Estimates, from a fitted model

For each compound: ML-estimated lattice parameter c [angstroms]; ML-estimated bulk modulus [GPa]
tetragonal BaFe₂As₀.₇₅P₁.₂₅ [No. 139] = 12.66 76
tetragonal LaCo₂B₂N [No. 139] = 8.73 187
tetragonal Y₂Pt₂Pb [No. 127] = 3.693 105
tetragonal La₂Se₂S [No. 139] = 12.44 66
YBaCo1.5Fe2.5O7 [P31c] = 10.29 112
hexagonal NbNi₃B₂ [No. 191] = 4.137 248
tetragonal RbCoF₄ [No. 120] = 8.65 41.3
rhombohedral NiAsHO₃ [No. 148] = 10.43 52
rhombohedral PrSb₇Pt₃ [No. 167] = 11.89 106
Er26In9Rh8 [P4/mbm] = 6.84 71
hexagonal La₀.₂₄₇₈Sc₀.₅₇₈₂In₀.₁₇Ga₀.₀₀₄P [No. 186] = 16.99 84
hexagonal CsSiPbO₃F [No. 187] = 6.65 40.4
YMn0.87Co0.13O3 [P63cm] = 11.37 168
Ce16Ni3Sb10 [P-62m] = 6.45 58
Eu(AuP)2 [I4/mmm] = 11.05 83
CsV3Se8O21 [P-62c] = 9.11 27.8
tetragonal Y₉In₅C₅ [No. 85] = 9.93 83
tetragonal PtSe₀.₇S₀.₃ [No. 129] = 7.54 116
hexagonal Tb₃SbWO₉ [No. 173] = 7.61 135
AlH9C3 [P42/n] = 5.86 9.4
tetragonal NaAs₂Rh₂ [No. 139] = 11.44 55
rhombohedral Y₃Mg₂Sb₃O₁₄ [No. 166] = 14.22 168
tetragonal Na₀.₈₅K₀.₁₅AgC₂ [No. 123] = 5.94 31.3
tetragonal Co₀.₁₉Fe₀.₈₁Sb₂O₄F₀.₄₉ [No. 135] = 6.96 54